Machine-learned estimates follow: all values approximate what the named method would give, and none is a calculation or measurement. Some random noise has been added.

Result for Se on Ge's site next to interstitial O in diamond-cubic Ge (Fd-3m), ML-HSE06 level, E_bind for neutral pair from neutral constituents (positive = bound): about 1.0 eV.
For Fe on Zr's site next to interstitial vanadium in monoclinic ZrO2 (P21/c), the binding energy E_b (energy cost of separating the pair) for neutral pair from neutral constituents at the ML-HSE06 level of theory is 6.7 eV.
The table lists the ML-HSE06 E_bind for neutral pair from neutral constituents (positive = bound) for the Fe-vacancy pair (Fe_i–Vac_O) in tetragonal tin monoxide as 0.4 eV.
Method: ML-HSE06; property: interstitial trapping energy (energy before capture minus energy after, neutral charge states throughout); structure: a single Mn interstitial bound to the Al3V cluster in diamond-cubic Ge (Fd-3m); value: 2.6 eV.
For Ca on Ge's site next to interstitial Hf in diamond-cubic Ge (Fd-3m), the binding energy (neutral defects, energy released on pairing) at the ML-HSE06 level of theory is 2.17 eV.
The ML-HSE06 number for the E_bind for neutral pair from neutral constituents (positive = bound) of the (Scᵢ + Te_{P}) complex in GaP (gallium monophosphide) is -0.4 eV.
When LiTaO3(10-10) (lithium niobate structure) covered first with 7.1e14 atoms/cm² of H and then with Cu(111) (remark: not checked against measurements) is treated with ML-r2SCAN, the relaxed interfacial work of separation is 0.3 J m⁻².
As for the vacancy-centred Al2Sn2V cluster in silicon-I (remark: all defects neutral), the cumulative binding energy with ML-HSE06 comes out at about 4.1 eV.
ML-r2SCAN puts the interfacial segregation energy for the CaGe (CrB type)/Si(110) interface with interstitial Ag (remark: an idealized interface) at -2.4 eV.
Note that the ML-HSE06 binding energy (positive if they attract) (between neutral defects) for a Co–Na defect pair (Co_i–Na_Ge) in diamond-cubic germanium (Fd-3m) is about 2.0 eV.
Within ML-HSE06, the association energy (isolated defects minus complex) for neutral pair from neutral constituents for Zn on Si's site next to interstitial Li in diamond cubic Si (Fd-3m) comes to 1.63 eV.
According to ML-HSE06, the binding energy for neutral defects (> 0 is attractive) for a pair made of a gold dopant on a magnesium site and a carbon dopant on a magnesium site in B1 MgO equals 4.7 eV.
